Surrogate-model predictions.

Br₆In₂Tl (space group R3) by ML-r2SCAN+U+rVV10 => ab-plane hole mass 5.0 m₀
Cu₆GaNi (space group C2/m) by ML-DFT (r2SCAN) => spin polarisation of the current 30 %
Cr2BMo2W (space group P63/mmc) by ML-DFT (r2SCAN) => spin polarisation of the current -7 %
HfTaTiNb (space group Pmmn) by ML-DFT (r2SCAN) => absorption cross section per unit volume of a small sphere in water from 700 to 1350 nm 3.95 μm²/μm³
KO₆TaW (space group C2) by ML-r2SCAN shifted to the HSE06 gap => ideal solar cell efficiency η (thickness L = 0.5 μm, direct absorption) 0.0 %
amorphous Ge64Hf22Bi9Fe5 oxide by ML-r2SCAN+rVV10 (remark: a learned potential made the glass) => average cation coordination number 4.76
N₁₀Th₃W₃ (space group I-43d), C-on-N substitution by ML-r2SCAN with HSE06 band edges (remark: further charges may be stable) => Ec − ε(+/0) 1.34 eV
amorphous Fe67Ti20Zr13 by ML-DFT (r2SCAN) (remark: a learned potential made the glass) => avg. bond length 2.731 angstrom
VN on AlSb(001) by ML-r2SCAN with HSE06 band edges (remark: this method failed a lab check) => ΦBp 0.35 eV
GaNb₃O₉ (space group Pmma) by ML-hybrid DFT (HSE06) => estimated smallest direct gap 3.65 eV
CF₂Ti₆ (space group P3m1) by ML-DFT (r2SCAN) => (ρλ)_max (worst transport axis) 57 ×10⁻¹⁶ Ω m²
Ba₁₁Bi₁₄Cd₈ (space group C2/m) by ML-DFT (r2SCAN) => Debye characteristic temperature 164 K
Fr₃O₆Se₂Tl (space group P-3m1) by ML-r2SCAN shifted to the HSE06 gap => Abbe no. 25.8
Ga₅Ge₂Nb₃V₅ (space group P-6m2) by ML-DFT (r2SCAN) => imaginary part of the interband dielectric function at 0.75 eV 42.8
CaIn₆Ir₂Mg₁₆Zr (space group P-3m1) by ML-DFT (r2SCAN) => 650 nm reflectance 65.0 %
Ba7Gd3Zn6Ga6Ge2 (space group P4mm) by ML-DFT (r2SCAN) => Young's modulus 56 GPa